Estimated by a model fitted to DFT

Task: estimate the ML-predicted r2SCAN+rVV10 result for cubic LaPd3(100) with a cubic TiIr3(100) overlayer.
Answer: ideal work of separation (W_sep) 4.51 J/m^2

Task: estimate the ML-predicted r2SCAN+rVV10 result for tetragonal ScPO4(110) with a cubic BaMoO3(100) overlayer (remark: this method failed a lab check: work of separation).
Answer: ideal work of separation (W_sep) 1.04 J/m^2

Q: What does ML-predicted r2SCAN+rVV10 give for cubic GaAs(110) with a cubic CsCl(100) overlayer?
A: The ideal work of separation (W_sep) is 0.52 J/m^2.

Q: What does ML-predicted r2SCAN+rVV10 give for tetragonal BaAl2Te4(100) with a triclinic HfZrO4(110) [baddeleyite (110)] overlayer?
A: The ideal work of separation (W_sep) is 0.36 J/m^2.